These notes report only estimates from a machine-learned model of what the named methods would give, not calculations or measurements. Some random noise has been added.

Note that the ML-estimated HSE06 interstitial detachment energy (cost of moving the added interstitial far from the cluster, all species neutral) for the defect in diamond cubic Si (Fd-3m) made by adding a single Fe interstitial to a vacancy whose nearest neighbours include two P is 3.6 eV.
This section concerns a vacancy whose nearest neighbours include three C and one Se in diamond-cubic Ge (Fd-3m), whose total complex binding energy (summed formation energies of the neutral constituents minus that of the neutral cluster) in ML-estimated HSE06 is 2.7 eV.
For Pd on Ge's site next to interstitial Ni in zinc-blende SiGe (F-43m, an ordered alloy), the ML-estimated HSE06 complex binding energy (neutral pair from neutral constituents, energy cost of separating the pair) is about 1.45 eV.
The ML-estimated HSE06 prediction for the interstitial trapping energy of the complex formed when one Ru atom in an interstitial position joins the vacancy-dopant cluster Sn2V in Ge (remark: all defects neutral) is about 3.30 eV.
At the ML-estimated HSE06 level, the binding energy (positive if they attract) (between neutral defects) for Cu on Si's site next to Ge on Si's site in diamond cubic Si (Fd-3m) is 0.0 eV.
If ML-estimated HSE06 is used for the F_{Si}–In_{Si} center in diamond cubic silicon (Fd-3m, #227), the resulting Eb (energy released on pairing) for neutral defects is about 1.9 eV.
ML-estimated HSE06 interstitial detachment energy (cost of moving the added interstitial far from the cluster, all species neutral) for the complex formed when an interstitial Ag atom joins a monovacancy with three Ga substituted in its first shell in Si: about 3.4 eV.
The entry for the (Be_Ge + Cr_Ge) complex in diamond-cubic germanium records the ML-estimated HSE06 Eb (neutral pair from neutral constituents, positive means attraction) as 0.3 eV.
